Approximate values: calculated results with some random noise added.

Property: energy of segregation to the interface from within Si₀.₇₅Ge₀.₂₅; system: S incorporated on Ge or Si sites at the boundary between the Si₀.₇₅Ge₀.₂₅ layer and the underlying Si(001) (1.69×10¹⁴ per cm²) (remark: the alloy is an ordered stand-in); approximate hybrid DFT (HSE06) value: 0.1 eV.
The approximate hybrid DFT (HSE06) value of the E_seg (from bulk Ge) for Te_Ge at the GaAs/Ge(110) heterointerface (1.46×10¹⁴ per cm²) is about -0.27 eV.
Within the approximate DFT (r2SCAN) approximation, the E_bind ((v_Si-Liᵢ)⁻¹ formed from v_Si⁻² + Liᵢ⁺¹, > 0 is attractive) for the vacancy-Li pair (v_Si–Liᵢ) in alpha-quartz SiO₂ (remark: the host may rearrange around v_Si–Li_i(-1); the host may rearrange around v_Si(-2)) takes the value about 4.1 eV.
Result for a rhombohedral bismuth selenide (0001)/orthorhombic Ag₂GeS₃(100) junction, approximate r2SCAN+rVV10 level, work of separation per unit area: 0.06 J/m2.
Note on the O-S pair (O_C–S_C) in diamond (C) (remark: O_C–S_C(0) has rearranged away from the named sites): E_bind (neutral pair from neutral constituents, > 0 is attractive) with approximate hybrid DFT (HSE06) is about 5.86 eV.
Turning to Be incorporated on Ge or Si sites at the boundary between the Si₀.₇₅Ge₀.₂₅ layer and the underlying Si(110) (0.6×10¹⁴ per cm²) (remark: the alloy is an ordered stand-in), the approximate DFT (r2SCAN) E_seg (from bulk Si) amounts to about -0.3 eV.
The approximate hybrid DFT (HSE06) number for the metastable trap depth E_c − E_t (0/-1) of F on O's site next to Sr on Hf's site in HfO2 (Pca21) is about 4.84 eV.
We report the approximate DFT (r2SCAN) segregation free energy at grain boundaries (ΔF_seg) for Ag in Co at 900 K as about -0.8 eV.
The approximate hybrid DFT (HSE06) data give the trap level E_t − E_v (-1/-2) for the B-H pair (B_C–Hᵢ) in diamond (C) as about 4.87 eV.
Evaluating the metastable trap depth E_c − E_t (-1/-2) for the F-N pair (F_O–N_O) in theta-Al₂O₃ with approximate hybrid DFT (HSE06) gives 0.8 eV.
In the case of 1L-lanthanum oxybromide/1L-tungsten diselenide (remark: this method failed a lab check: barrier for holes), the VBO (WSe₂ relative to LaOBr) from approximate r2SCAN+rVV10 with HSE06 band edges is about 3.1 eV.
Going by approximate PBE0, the E_bind ((Si_Zr-Oᵢ)⁻² formed from Si_Zr⁰ + Oᵢ⁻², > 0 is attractive) for the Si-O pair (Si_Zr–Oᵢ) in monoclinic ZrO₂ (P2₁/c) should be about 1.08 eV.
Checked the approximate hybrid DFT (HSE06) E_bind (neutral pair from neutral constituents, > 0 is attractive) for C on Si's site next to Ga on Si's site in zinc-blende SiGe (F-43m, an ordered alloy) (remark: C_Si–Ga_Si(-1) can rearrange into a lower defect; C_Si(0) can rearrange into a lower defect) and got about -0.27 eV.
For CaSnO3/LaScO3 on LaScO3(001) (remark: this method failed a lab check: barrier for electrons), the approximate dielectric-dependent hybrid + SOC CBO (LaScO₃ relative to CaSnO₃) is about 2.01 eV.
For the trap level E_t − E_v (-1/-2) for Zn on Ga's site next to a vacancy of Ga in zinc-blende GaP (F-43m) (remark: Zn_Ga–v_Ga(-1) can rearrange into a lower defect; the host may rearrange around Zn_Ga–v_Ga(-1); the host may rearrange around Zn_Ga–v_Ga(-2); Zn_Ga–v_Ga can rearrange into a lower defect), the approximate DFT (r2SCAN) value is 0.9 eV.
Estimated E_bind ((In_Zn-v_Zn)⁺¹ formed from In_Zn⁺¹ + v_Zn⁰, > 0 is attractive) for the In-vacancy pair (In_Zn–v_Zn) in zincite (ZnO) (approximate hybrid DFT (HSE06)): about 0.60 eV.
As for Al migration by the interstitial mechanism in BN (F-43m, zinc-blende, charge +3), the ΔE_m for 3D migration with approximate DFT (r2SCAN) comes out at about 2.87 eV.
Density functional theory with approximate HSE06 + SOC puts the CBO (Ge relative to Zn₀.₅Mg₀.₅Se) for the interface of Mg₀.₅Zn₀.₅Se with germanium, strained to Ge (110) (remark: this method failed a lab check: barrier for electrons) at -0.3 eV.
